Estimated by a model fitted to DFT

* cubic LaSn₃(111) on top of hexagonal YSF(0001): surrogate r2SCAN+rVV10 (remark: this method failed a lab check: work of separation) W_sep 0.7 J/m²
* C2/m Pt3Si(11-1) on Fm-3m Mg2Sn(111): surrogate r2SCAN+rVV10 (remark: this method failed a lab check: work of separation) W_sep 2.15 J/m²
* hexagonal Tb(10-10) on top of rhombohedral B₁₃C₂(01-15): surrogate r2SCAN+rVV10 W_sep 4.61 J/m²
* rhombohedral BaSnF₆(11-20) on top of cubic Mg₂Sn(111): surrogate r2SCAN+rVV10 W_sep 0.7 J/m²
* Pt(001) on B-ended W2B(001) (CuAl2 structure): surrogate r2SCAN+rVV10 (remark: this method has passed no lab check, and failed one on pairs that react) W_sep 4.87 J/m²
* hcp Er(0001) on top of cubic MgAu(111): surrogate r2SCAN+rVV10 W_sep 2.83 J/m²
* D03-ordered Fe₃Al(100) on top of cubic InP(110): surrogate r2SCAN+rVV10 (remark: this method failed a lab check: work of separation) W_sep 2.48 J/m²
* hexagonal Ta₄AlC₃(0001) on top of tetragonal Pd₄Se(001): surrogate r2SCAN+rVV10 W_sep 4.94 J/m²
* orthorhombic Pb₂OClF(010) on top of cubic CaS(100): surrogate r2SCAN+rVV10 W_sep 0.44 J/m²
* MgCu2-type YNi₂(111) on top of cubic Mg₂Si(111): surrogate r2SCAN+rVV10 (remark: this method failed a lab check: work of separation) W_sep 2.64 J/m²
* pyrochlore Bi₂Ir₂O₇(111) on top of rhombohedral PdCoO₂(0001): surrogate r2SCAN+rVV10 W_sep 3.26 J/m²
* cubic V₃Ge(110) on top of cubic ScPt(110): surrogate r2SCAN+rVV10 W_sep 3.69 J/m²
* tetragonal AcOCl(001) on top of cubic BaF₂(110): surrogate r2SCAN+rVV10 W_sep 0.55 J/m²
* monoclinic Ba₂Bi₂O₅(100) on top of emplectite BiCuS₂(001): surrogate r2SCAN+rVV10 W_sep 0.63 J/m²
* Ca(001) in contact with TiSi(110): surrogate r2SCAN+rVV10 (remark: this method has passed no lab check, and failed one on pairs that react) W_sep 1.82 J/m²
* Pm-3m Fe4N(100) on Fm-3m NaCl(100): surrogate r2SCAN+rVV10 (remark: this method failed a lab check: work of separation) W_sep 0.72 J/m²
* monoclinic Pd₇Se₂(10-1) on top of cubic pyrochlore Ca₂Ta₂O₇(100): surrogate r2SCAN+rVV10 (remark: this method failed a lab check: work of separation) W_sep 1.05 J/m²
* Ccce AuSn4(110) on I4/mmm Rb2HgO2(001): surrogate r2SCAN+rVV10 (remark: this method failed a lab check: work of separation) W_sep 0.27 J/m²
* hexagonal Hf₅Si₃(10-10) on top of orthorhombic La₃TaO₇(001): surrogate r2SCAN+rVV10 (remark: this method failed a lab check: work of separation) W_sep 1.97 J/m²
* monoclinic Nb₆C₅(11-1) on top of cubic ZnTe(110): surrogate r2SCAN+rVV10 (remark: this method failed a lab check: work of separation) W_sep 1.67 J/m²
* tetragonal NiSi₃P₄(100) on top of NaCl-type KI(100): surrogate r2SCAN+rVV10 W_sep 0.32 J/m²
* inverse perovskite Ti₃InN(100) on top of cubic TaC(100): surrogate r2SCAN+rVV10 W_sep 3.04 J/m²
* rhombohedral BaTiO₃(11-20) on top of rhombohedral NaLuS₂(0001): surrogate r2SCAN+rVV10 W_sep 0.56 J/m²
* cubic TiIr₃(110) on top of B2 NdHg(111): surrogate r2SCAN+rVV10 W_sep 3.84 J/m²
* orthorhombic BaAg₂(112) on top of tetragonal Sn(100): surrogate r2SCAN+rVV10 W_sep 1.31 J/m²
* face-centered cubic Pt(111) on top of hexagonal CdS(0001)B: surrogate r2SCAN+rVV10 (remark: this method failed a lab check: work of separation) W_sep 1.91 J/m²
* Pmmn Cu3Sn(001) on Fm-3m NaH(100): surrogate r2SCAN+rVV10 (remark: this method failed a lab check: work of separation) W_sep 0.48 J/m²
* face-centered cubic Al(110) on top of cubic SnF₃(110): surrogate r2SCAN+rVV10 (remark: this method failed a lab check: work of separation) W_sep 1.78 J/m²
* hexagonal NiAs(10-11) on top of orthorhombic ScGe(010): surrogate r2SCAN+rVV10 W_sep 2.44 J/m²
* I4/mmm SrGa4(103) on Fm-3m KCl(100): surrogate r2SCAN+rVV10 (remark: this method failed a lab check: work of separation) W_sep 0.36 J/m²
* tetragonal Y₂BiO₂(101) on top of CsCl-type ErMg(100): surrogate r2SCAN+rVV10 W_sep 2.14 J/m²
* face-centered cubic Pd(110) on top of cubic ScPtSb(110): surrogate r2SCAN+rVV10 (remark: this method failed a lab check: work of separation) W_sep 3.18 J/m²